Estimates for ideal, clean interfaces

ML-predicted r2SCAN+rVV10 predicts that NiSb2(010) on top of Cu2HgGeS4(001) (remark: this method failed a lab check: work of separation) has a work of separation of 0.62 J/m².

ML-predicted r2SCAN+rVV10 predicts that Hf2Si(001) on top of Zn(0001) has a work of separation of 3.16 J/m².

ML-predicted r2SCAN+rVV10 gives Im-3m Cs(110) on Cmcm SnSe(010) (remark: this method failed a lab check: work of separation) a work of separation of 0.56 J/m².

ML-predicted r2SCAN+rVV10 gives ScSi(010) on top of Ru5Si3(010) a work of separation of 4.05 J/m².

ML-predicted r2SCAN+rVV10 gives Au(110) on top of CuAu(001) a work of separation of 3.34 J/m².

ML-predicted r2SCAN+rVV10 predicts that P6/mmm YCo5(10-10) on Pmn21 Cu2HgSiS4(010) (remark: this method failed a lab check: work of separation) has a work of separation of 1.74 J/m².

ML-predicted r2SCAN+rVV10 gives Ag2O3(110) on top of Rh2O3(001) a work of separation of 1.9 J/m².

ML-predicted r2SCAN+rVV10 predicts that YCu5(10-10) on top of AgAlO2(11-20) (remark: this method failed a lab check: work of separation) has a work of separation of 2.7 J/m².

ML-predicted r2SCAN+rVV10 predicts that Y2BiO2(001) on top of CuAl(001) has a work of separation of 2.65 J/m².

ML-predicted r2SCAN+rVV10 predicts that P-6m2 MoP(10-11) on R3c BiAlO3(11-20) (remark: this method failed a lab check: work of separation) has a work of separation of 2.11 J/m².

ML-predicted r2SCAN+rVV10 predicts that Ti(10-10) on top of Fe3C(010) has a work of separation of 4.76 J/m².

ML-predicted r2SCAN+rVV10 predicts that CuPd(110) in contact with NiGe(011) (remark: this method has passed no lab check, and failed one on pairs that react) has a work of separation of 3.06 J/m².

ML-predicted r2SCAN+rVV10 gives Ba2Nb5O9(001) on top of WSe2(0001) (remark: this method failed a lab check: work of separation) a work of separation of 0.91 J/m².

ML-predicted r2SCAN+rVV10 predicts that Pm-3m TiRe(111) on Fm-3m MgSe(100) (remark: this method failed a lab check: work of separation) has a work of separation of 1.79 J/m².

ML-predicted r2SCAN+rVV10 predicts that AlB2(0001) on top of YbHg(100) has a work of separation of 3.35 J/m².

ML-predicted r2SCAN+rVV10 predicts that Fm-3m Cu(111) on Cmmm Nb5B6(010) has a work of separation of 3.79 J/m².

ML-predicted r2SCAN+rVV10 predicts that Pm-3m LaCd(111) on P4/mmm CoPt(101) has a work of separation of 3.13 J/m².

ML-predicted r2SCAN+rVV10 gives Ca4Sb2O(001) on top of Sr4P2O(001) a work of separation of 1.17 J/m².

ML-predicted r2SCAN+rVV10 gives PdHg(101) on top of AlNbO4(20-1) (remark: this method failed a lab check: work of separation) a work of separation of 0.41 J/m².

ML-predicted r2SCAN+rVV10 gives P63mc Ru7B3(0001) on Pmn21 AgCu2PS4(010) (remark: this method failed a lab check: work of separation) a work of separation of 2.46 J/m².

ML-predicted r2SCAN+rVV10 gives Ag2F(10-10) on top of Sb2TeSe2(0001) (remark: this method failed a lab check: work of separation) a work of separation of 0.61 J/m².

ML-predicted r2SCAN+rVV10 predicts that Ru(10-11) on top of ZrRh3(111) has a work of separation of 5.38 J/m².

ML-predicted r2SCAN+rVV10 gives RhSi(110) on top of KZnF3(110) (remark: this method failed a lab check: work of separation) a work of separation of 0.57 J/m².

ML-predicted r2SCAN+rVV10 predicts that LaZn(110) on top of AlB2(0001) has a work of separation of 3.16 J/m².